Q: What does ML-HSE give for C10H12As2O3S (space group P-1, no. 2)?
A: The estimated band gap is 4.04 eV.

Task: estimate the ML-HSE result for Na2Li2Ti2V3O10 (space group P-1, no. 2).
Answer: estimated band gap 1.29 eV

Q: What does ML-HSE give for AuGa3O6 (space group Pmc21)?
A: The estimated band gap is 3.07 eV.

Q: What does ML-HSE give for Cs2InVCl6 (space group I4/m, no. 87)?
A: The estimated band gap is 1.56 eV.

Q: What does ML-HSE give for K2Ni(CN)2 (space group P4_2/mnm, no. 136)?
A: The estimated band gap is 2.52 eV.

Task: estimate the ML-DD-r²SCANH result for Rb2Tm2Zn2Te3O3 (space group C2/m, no. 12) (remark: 4f levels left out).
Answer: estimated band gap 3.18 eV

Task: estimate the ML-HSE result for PbSeCl (space group P-1, no. 2).
Answer: estimated band gap 1.76 eV

Q: What does ML-HSE give for Ba2VO4Cl (space group Pbcm, no. 57)?
A: The estimated band gap is 5.34 eV.

Q: What does ML-HSE give for MgBe10C4N2 (space group R-3m, no. 166)?
A: The estimated band gap is 2.41 eV.

Q: What does ML-HSE give for (SbH4)2Si8O4F4 (space group P3, no. 143)?
A: The estimated band gap is 2.63 eV.

Q: What does ML-HSE give for KLiCdSn4Se3S3 (space group R-3, no. 148)?
A: The estimated band gap is 1.59 eV.

Q: What does ML-HSE give for Co6BP (space group C2, no. 5)?
A: The estimated band gap is 0.00 eV.

Q: What does ML-DD-r²SCANH with spin-orbit coupling give for Ca5MgO6 (space group C2/m, no. 12)?
A: The estimated band gap is 7.07 eV.

Q: What does an ML model of an optimally tuned hybrid with spin-orbit coupling give for K3ScV2Ge3O12 (space group P2, no. 3)?
A: The estimated band gap is 4.04 eV.

Q: What does ML-HSE give for MgTiMoO6 (space group P4_2nm, no. 102)?
A: The estimated band gap is 2.79 eV.

Task: estimate the ML-HSE result for C10H10Cl2CuN2 (space group P-1, no. 2).
Answer: estimated band gap 3.14 eV